GaInSr<sub>2</sub>S<sub>5</sub> [Cmc2<sub>1</sub>], Co-for-Ga substitution | ML-HSE (remark: further charges may be stable) | acceptor ionization energy (0/-): 0.75 eV
W (110)/NaCl (110) interface | ML-r2SCAN+rVV10 (remark: this method failed a lab check) | separation work: 0.63 J/m²